Surrogate-model predictions for materials that may not exist (not first-principles results).

We ran ML-r2SCAN on VTeSe (P3m1) (remark: without LO-TO splitting) and found that its top zone-centre optical mode is 294 cm⁻¹.
When Sr4Hf3ZrO12 (#2) is calculated with ML-r²SCAN+U (remark: without LO-TO splitting), the top zone-centre optical mode is 819 cm⁻¹.
We ran ML-r²SCAN+U on NiScO3 (#2) (remark: without LO-TO splitting) and found that its top zone-centre optical mode is 671 cm⁻¹.
When ScGaN2 (P-421c) is calculated with ML-r2SCAN (remark: without LO-TO splitting), the top zone-centre optical mode is 679 cm⁻¹.
When Ti2Zn6GeO12 (#8) is calculated with ML-r2SCAN (remark: without LO-TO splitting), the top zone-centre optical mode is 743 cm⁻¹.
When Sr3NiO4 (#58) is calculated with ML-r²SCAN+U+rVV10 (remark: without LO-TO splitting), the top zone-centre optical mode is 575 cm⁻¹.
We ran ML-r2SCAN on MnCoRhGa (F-43m) (remark: without LO-TO splitting) and found that its top zone-centre optical mode is 244 cm⁻¹.
When BaMo2O5(GeO3)2 (#7) is calculated with ML-r²SCAN+rVV10 (remark: without LO-TO splitting), the top zone-centre optical mode is 988 cm⁻¹.
When Sr4Te6POsPb (#2) is calculated with ML-r²SCAN+rVV10 (remark: without LO-TO splitting), the top zone-centre optical mode is 340 cm⁻¹.
We ran ML-r2SCAN on Cr5V3 (#65) (remark: without LO-TO splitting) and found that its top zone-centre optical mode is 318 cm⁻¹.
When Sr2NdNbN4 (#31) is calculated with ML-r2SCAN (remark: without LO-TO splitting), the top zone-centre optical mode is 777 cm⁻¹.
When Na2CdSiO4 (Pnma) is calculated with ML-r2SCAN (remark: without LO-TO splitting), the top zone-centre optical mode is 960 cm⁻¹.
When MgSi10C10 (#160) is calculated with ML-r2SCAN (remark: without LO-TO splitting), the top zone-centre optical mode is 966 cm⁻¹.
When LaRhGa11 (#12) is calculated with ML-r2SCAN (remark: without LO-TO splitting), the top zone-centre optical mode is 245 cm⁻¹.
We ran ML-r2SCAN on BaPF5 (Pbcm) (remark: without LO-TO splitting) and found that its top zone-centre optical mode is 770 cm⁻¹.
When La2Zn2SbAsO2 (P4mm) is calculated with ML-r2SCAN (remark: without LO-TO splitting), the top zone-centre optical mode is 408 cm⁻¹.